Estimated by a model fitted to DFT

| formula | functional | remark | work of interfacial separation [J m-2] |
|---|---|---|---|
| I4/mmm NbGa3(001) on P4/nmm ThOS(001) | ML-estimated r2SCAN+rVV10 | this method failed a lab check: work of separation | 1.6 |
| TlInS2 (0001) with a TiB2 (0001) overlayer | ML-estimated r2SCAN+rVV10 | this method failed a lab check: work of separation | 1.1 |